Output of a DFT surrogate for known or invented materials (not calculations).

* thiospinel Sc2MnS4: ML-r2SCAN, quasi-harmonic to first order average linear CTE at 300 K (r2SCAN) 8 ×10⁻⁶ K⁻¹
* Sn2Sb2Se2S in P3: ML-r2SCAN, quasi-harmonic to first order average linear CTE at 300 K (r2SCAN) 15 ×10⁻⁶ K⁻¹
* Sc12InSi5B2PbC6 in P4mm: ML-r2SCAN, quasi-harmonic to first order average linear CTE at 300 K (r2SCAN) 9 ×10⁻⁶ K⁻¹
* InCuTiMg in P4mm, tetragonal: ML-r2SCAN, quasi-harmonic to first order average linear CTE at 300 K (r2SCAN) 15 ×10⁻⁶ K⁻¹
* Ge2Pb6Se4S3O in Cmc2_1, orthorhombic: ML-r2SCAN, quasi-harmonic to first order average linear CTE at 300 K (r2SCAN) 16 ×10⁻⁶ K⁻¹
* ScHo3O6 in R-3, rhombohedral: ML-r²SCAN mean linear CTE at 300 K 6 ×10⁻⁶ K⁻¹
* YIr6B4 in P6/mmm: ML-r2SCAN, quasi-harmonic to first order average linear CTE at 300 K (r2SCAN) 6 ×10⁻⁶ K⁻¹
* Ba3SiO5 (tribarium silicate) in P-43m, cubic: ML-r2SCAN+U mean linear CTE at 300 K 11 ×10⁻⁶ K⁻¹
* Ga3AgAs2S2 in P-4m2, tetragonal: ML-r2SCAN+rVV10, quasi-harmonic to first order average linear CTE at 300 K (r2SCAN) 6 ×10⁻⁶ K⁻¹
* SrC2 in Cmce: ML-r2SCAN, quasi-harmonic to first order average linear CTE at 300 K (r2SCAN) 15 ×10⁻⁶ K⁻¹
* NdSb (neodymium antimonide) in P6_3/mmc, hexagonal: ML-r2SCAN+rVV10, quasi-harmonic to first order average linear CTE at 300 K (r2SCAN) 10 ×10⁻⁶ K⁻¹
* ZnO2 (zinc peroxide) in Pbcn, orthorhombic: ML-r2SCAN, quasi-harmonic to first order average linear CTE at 300 K (r2SCAN) 10 ×10⁻⁶ K⁻¹
* CoSbCO4 in Cm, monoclinic: ML-r²SCAN mean linear CTE at 300 K 13 ×10⁻⁶ K⁻¹
* Cd3Zr2Li8Ge3Te16 in P6_3/mmc, hexagonal: ML-r2SCAN+rVV10 mean linear CTE at 300 K 18 ×10⁻⁶ K⁻¹
* Sc2NiAg in P4/mmm: ML-r2SCAN, quasi-harmonic to first order average linear CTE at 300 K (r2SCAN) 14 ×10⁻⁶ K⁻¹
* Cu5Mo in P4/mmm, tetragonal: ML-r²SCAN mean linear CTE at 300 K 13 ×10⁻⁶ K⁻¹